{"formula": "Ag2SiS3(231)", "sg": "Amm2, no. 38", "case": "from the bulk band edges", "xc": "ML-HSE06", "ionisation energy [eV]": 6.31}